Estimates, from a fitted model

ML-estimated fundamental band gap [eV]
Ca3PdH8NO, 2.90
Rb3HgF5 (rubidium mercury fluoride), 5.01
Ca2V0.9Ni0.1O4, 1.20
KGeAs, 0.88
CuAl0.05In0.95Te2, 1.03
YbTe0.92S0.08, 1.53
Al0.85Ga0.15As0.4Sb0.6, 1.50
TlP2BiO8, 3.06